Values estimated by a neural network.

Formula & Symmetry & Method & Reflectivity at 633 nm [%] \\
\hline
strontium germanide SrGe₃ & Pnma & ML-r2SCAN & 53.4 \\
YMg7Zn5 & Imm2 & ML-r2SCAN & 75.2 \\
intermetallic Y₄CoRu & C2/c & ML-r2SCAN & 51.7 \\
thulium palladium germanide TmPdGe₂ & Cmcm & ML-r2SCAN & 52.6 \\
TiSc3 & Fm-3m & ML-r2SCAN & 49.4 \\
Ba4InGa & P4/mmm & ML-r2SCAN & 53.7 \\
platinum tin antimonide Pt₂SnSb₃ & Pm & ML-r2SCAN & 51.9 \\
intermetallic CuMg₁₅ & P6̄m2 & ML-r2SCAN & 90.1 \\